Machine-learning estimates for materials that may not exist (not first-principles results):

With ML-r²SCAN+rVV10 with HSE06 band edges, we obtain for F-43m ZnTe(110) on Fm-3m BaF2(111), fit 2 a valence offset (film less substrate) of 4.8 eV.